Approximate values from a learned model (not first-principles results).

- La3FeSiF7 (Pmc21, No. 26): ML-r2SCAN shifted to the HSE06 gap onset of direct absorption at 10 per μm 2.12 eV
- P14H10HgTe6O2 (I-4m2): ML-r2SCAN+rVV10 shifted to the HSE06 gap onset of direct absorption at 10 per μm 2.29 eV
- Y2SnTe4 (yttrium tin telluride) (C2/m, No. 12): ML-r2SCAN+rVV10 shifted to the HSE06 gap onset of direct absorption at 10 per μm 1.86 eV
- ordered AgIn0.5Ga0.5S2 (I-4, No. 82): ML-r2SCAN shifted to the HSE06 gap onset of direct absorption at 10 per μm 3.10 eV
- KHg(OCN)3 (P21, No. 4): ML-r2SCAN shifted to the HSE06 gap onset of direct absorption at 10 per μm 4.94 eV
- Sr(N3)Br (P21/m, No. 11): ML-r2SCAN shifted to the HSE06 gap onset of direct absorption at 10 per μm 5.76 eV
- K3Ac2LaZn4S12 (C2/m, No. 12): ML-r2SCAN+rVV10 shifted to the HSE06 gap onset of direct absorption at 10 per μm 3.85 eV
- RbSBr7 (Pc, No. 7): ML-r2SCAN+rVV10 shifted to the HSE06 gap onset of direct absorption at 10 per μm 2.65 eV
- Pb3Fe2MoO9 (lead iron molybdenum oxide) (P63mc, No. 186): ML-r2SCAN+U shifted to the HSE06 gap onset of direct absorption at 10 per μm 3.51 eV
- ZrSc8O18 (C2/c): ML-r2SCAN shifted to the HSE06 gap onset of direct absorption at 10 per μm 5.80 eV
- Ra6Zr18Mo2IrO48 (Cm, No. 8): ML-r2SCAN shifted to the HSE06 gap onset of direct absorption at 10 per μm 4.31 eV
- Na5Tl5H10Cl12F8 (I422, No. 97): ML-r2SCAN shifted to the HSE06 gap with spin–orbit coupling onset of direct absorption at 10 per μm 5.14 eV